Values estimated by a neural network for known or invented materials (not first-principles results):

According to ML-r²SCAN, the (310) surface of Ca5Ti4O13 (space group Cmc21) has an ionization potential (IP) of 5.79 eV.